Predictions of a model fitted to DFT for possibly hypothetical materials (not simulated directly):

We ran ML-HSE on a (10-1)-oriented monoclinic In₂Ca₃Sb₄ surface (space group C2/c) (from the bulk band edges) and found that its IP is 3.8 eV.